Task: estimate the ML-r2SCAN+U and HSE06 result for monoclinic CoSnF7 in P21, #4.
Answer: ε_s 8

Q: What does ML-r2SCAN give for monoclinic Sr2RhH7 in C2/c, #15?
A: The ε_s is 11.

Task: estimate the ML-r2SCAN result for tetragonal ReAlSi in P4/nmm, #129.
Answer: ε_s 37

Task: estimate the ML-r2SCAN result for trigonal Ga35AlN36 in P3m1, #156.
Answer: ε_s 10

Q: What does ML-r2SCAN give for tetragonal Ag2BeTiSe4 in I-4, #82?
A: The ε_s is 11.

Q: What does ML-r2SCAN and r2SCAN+rVV10 give for Sr9As16Te9 in Pmn21?
A: The ε_s is 17.

Task: estimate the ML-r2SCAN result for rhombohedral AuRhS2 in R-3m, #166.
Answer: ε_s 12

Task: estimate the ML-r2SCANh result for monoclinic Zr3(CN2)F10 in C2/m, #12.
Answer: ε_s 7